Surrogate-model predictions

When a Sr–Na defect pair (Sr_Hf–Na_i) in monoclinic hafnium dioxide is calculated with estimated HSE (remark: shallow levels aren't counted), the charge-state transition level (1+/1-) referenced to the VBM is 1.05 eV.
When a F–Fe defect pair (F_C–Fe_i) in 4H-carborundum is calculated with ML-predicted HSE (remark: shallow levels aren't counted), the charge-state transition level (3+/2+) referenced to the VBM is 0.56 eV.
When a K–P defect pair (K_Si–P_Si) in diamond cubic elemental silicon is calculated with surrogate HSE (remark: shallow levels aren't counted), the charge-state transition level (1+/0) referenced to the VBM is 0.31 eV.
We ran ML-HSE on a Hf–Sb defect pair (Hf_Mo–Sb_Mo) in molybdenite (molybdenum(IV) sulfide) (P63/mmc) (remark: shallow levels aren't counted) and found that its charge-state transition level (2-/3-) referenced to the VBM is 1.03 eV.
When Be on Al's site next to N on O's site in alpha-Al2O3 (R-3c) is calculated with estimated HSE (remark: shallow levels aren't counted), the charge-state transition level (0/1-) referenced to the VBM is 2.22 eV.
When a complex of Fe on the In site and vanadium at an interstitial site in bixbyite indium sesquioxide (Ia-3) is calculated with ML-HSE (remark: shallow levels aren't counted), the charge-state transition level (3+/2+) referenced to the VBM is 1.01 eV.
When interstitial Fe next to interstitial Fe in wurtzite BeO (P63mc) is calculated with ML-predicted HSE (remark: shallow levels aren't counted), the charge-state transition level (2+/1+) referenced to the VBM is 4.69 eV.
We ran ML-estimated HSE on a Mn–Mo defect pair (Mn_Ga–Mo_Ga) in beta-gallia (remark: shallow levels aren't counted) and found that its charge-state transition level (2+/1+) referenced to the VBM is 1.94 eV.
We ran ML-HSE on an Ag–O defect pair (Ag_Sc–O_i) in bixbyite scandium(III) oxide (remark: shallow levels aren't counted) and found that its charge-state transition level (2+/1+) referenced to the VBM is 0.6 eV.
We ran ML-HSE on Cd on Mg's site next to Zr on Mg's site in MgO (Fm-3m) (remark: shallow levels aren't counted) and found that its charge-state transition level (2+/1+) referenced to the VBM is 4.71 eV.
When a Si–Sr defect pair (Si_As–Sr_Ga) in ZB gallium monoarsenide is calculated with estimated HSE (remark: shallow levels aren't counted), the charge-state transition level (1-/2-) referenced to the VBM is 0.84 eV.
When a Nb–Zr defect pair (Nb_W–Zr_W) in 2H-tungsten(IV) sulfide (P63/mmc) is calculated with estimated HSE (remark: shallow levels aren't counted), the charge-state transition level (1-/2-) referenced to the VBM is 0.67 eV.
We ran ML-predicted HSE on a Si–Sn defect pair (Si_N–Sn_Al) in w-aluminium nitride (remark: shallow levels aren't counted) and found that its charge-state transition level (4+/2+) referenced to the VBM is 0.66 eV.
When a C–Li defect pair (C_Se–Li_W) in 2H-tungsten(IV) selenide is calculated with estimated HSE (remark: shallow levels aren't counted), the charge-state transition level (1-/2-) referenced to the VBM is 1.04 eV.
When a Si–vacancy defect pair (Si_Ga–V_Ga) in wurtzite gallium mononitride (P63mc) is calculated with ML-estimated HSE (remark: shallow levels aren't counted), the charge-state transition level (0/1-) referenced to the VBM is 1.49 eV.
We ran estimated HSE on an Al–vacancy defect pair (Al_Si–V_Si) in quartz (silicon(IV) oxide) (P3221) (remark: shallow levels aren't counted) and found that its charge-state transition level (4-/5-) referenced to the VBM is 6.27 eV.